Surrogate-model predictions

compound  functional  interface separation energy [J/m^2]
L12 HfIr<sub>3</sub>(100)/tetragonal TaO<sub>2</sub>(100)  surrogate r²SCAN+rVV10  2.9